Ti3H12Br12O2 (P-1) by ML-r2SCAN+rVV10 → effective mass of electrons 24 m0
Sc3Sr2Sb3O14 (R-3m, no. 166) by ML-r2SCAN → effective mass of electrons 0.5 m0
ordered AgGa0.5Al0.5O2 (P-3m1, no. 164) by ML-r2SCAN → effective mass of electrons 0.4 m0
Ag2ZnZrS4 (I-42m, no. 121) by ML-r2SCAN → effective mass of electrons 0.8 m0
TiMoN4H2 (Pm, no. 6) by ML-r2SCAN+rVV10 → effective mass of electrons 1.1 m0
Cu3Mg2TaO6 (P-1) by ML-r2SCAN+U → effective mass of electrons 1.1 m0
trimanganese tetraoxide (I4_1/amd, no. 141) by ML-r2SCAN+U → effective mass of electrons 1.4 m0
CaMn2HfO6 (Aea2, no. 41) by ML-r2SCAN+U+rVV10 → effective mass of electrons 1.2 m0
Ca3In2P4 (C2/c, no. 15) by ML-r2SCAN → effective mass of electrons 0.8 m0
C12H9F6Ba4Sb (P2_1, no. 4) by ML-r2SCAN+rVV10 → effective mass of electrons 3 m0
BaSr2VAsO8 (P2_1/c, no. 14) by ML-r2SCAN → effective mass of electrons 8 m0
ordered BiOBr0.5Cl0.5 (P4mm, no. 99) by ML-r2SCAN+rVV10 → effective mass of electrons 0.3 m0
S12H13NSe5 (P-1, no. 2) by ML-r2SCAN+rVV10 → effective mass of electrons 1.6 m0
La7Al2SiO21 (P1) by ML-r2SCAN → effective mass of electrons 12 m0
Cu2CdSnTe3S (Cm, no. 8) by ML-HSE06+SOC → effective mass of electrons 0.15 m0
PaAlZnCu2O8 (I4_1/amd, no. 141) by ML-r2SCAN → effective mass of electrons 3 m0
Mg2ZnTe3 (Cc, no. 9) by ML-r2SCAN+rVV10 → effective mass of electrons 0.20 m0
Ba2YSbO6 (R-3m, no. 166) by ML-r2SCAN → effective mass of electrons 0.5 m0
RbKHfO3 (P-1, no. 2) by ML-r2SCAN → effective mass of electrons 0.5 m0
K2Y3BO4N2 (R-3m, no. 166) by ML-r2SCAN+rVV10 → effective mass of electrons 0.8 m0
LiGaGeSiN4 (F-43m, no. 216) by ML-r2SCAN → effective mass of electrons 0.3 m0
SrCl6F2 (P-1, no. 2) by ML-r2SCAN+rVV10 → effective mass of electrons 1.1 m0
BeSiO3·H2O (R-3, no. 148) by ML-r2SCAN → effective mass of electrons 0.5 m0
Sr2Mn2TiSi2O9(PO4) (P-1, no. 2) by ML-r2SCAN+U → effective mass of electrons 3 m0